Estimated by a model fitted to DFT

surrogate HSE run on Si, complex of a Ge substitutional and vanadium in an interstitial position finished: association energy (Ge(Si)^{0} + vanadium(i)^{2+} ⇌ (Ge(Si)–vanadium(i))^{2+}, > 0 is attractive) = 0.01 eV
ML-estimated HSE06 run on 3C-SiC, Cl atom occupying a C site next to a Fe atom at an interstitial site finished: binding energy (positive if they attract) (between neutral defects) = 0.73 eV
ML-estimated HSE06 run on wurtzite ZnO, Mn substituting for Zn paired with a Sn_Zn substitution (remark: shallow levels aren't counted) finished: transition level above valence band (+3/+2) = 0.06 eV
ML-predicted HSE06 run on monoclinic HfO2 in P21/c, scandium at a hafnium site beside a nitrogen atom occupying an oxygen site finished: neutral binding energy = 1.64 eV
ML-estimated HSE06 run on alpha-Al2O3 in R-3c, substitutional Ti on the Al sublattice beside Be substituting for Al (remark: shallow levels aren't counted) finished: thermodynamic +1/0 level above the valence band = 0.69 eV
surrogate HSE06 run on alpha-GaN, nearest-neighbour configuration of Sc occupying one Ga site and Re occupying one Ga site (remark: shallow levels aren't counted) finished: E(+3/+2) − E_VBM = 0.63 eV
ML-estimated HSE06 run on rutile TiO2, Mg_Ti-P_Ti complex finished: complex binding energy with E_F at mid-gap = 0.29 eV
ML-predicted r2SCAN run on GaAs, -1 state of vacancy-mediated Ta_Ga (V_Ga partner), zinc-blende finished: migration barrier = 1.98 eV